Estimates, from a fitted model

ML-estimated elastic stiffness constant C44 [GPa]
F4PdSr: 28.1
Fm-3m LaSe0.0376Te0.9024: 9.2
Ga2Ho2O7: 89
ScAu2Sn: 50
P6_3/mmc La0.1Pr0.9: 15.9
Mg0.32Au0.68: 44.4
phosphorus mononitride: 29.8
Sc11Si10: 54
Mo3P7: 141
Na2SBr6: 8.1
K2SBr6: 9.4
Ti0.19Al1.81: 51
Ni2Ti: 90
CdZn2: 27.7
AlAsS4: 18.2
Al0.47Sc0.53N: 144
Ir0.98Au0.02: 240
scandium thiophosphate: 11.4
Br6K2Pd: 8.9
La2P: 36.7
Pt0.98Ir0.02O2: 106
Al0.8Co1.58Ru4.74W0.88: 146
Im-3m Au3Sb7: 21.2
Ag0.04Cs0.96CdF3: 23.3